ML estimates (not simulated directly)

monoclinic PtY$_6$S$_5$ (C2/m); ML-r2SCAN+rVV10; minimum unscreened plasma energy over polarizations 1.83 eV